{"formula": "Cs2SrZr10Nb4Pd4", "sg": "Immm, #71", "xc": "ML-DFT (r2SCAN)", "bulk elastic modulus [GPa]": 42.5}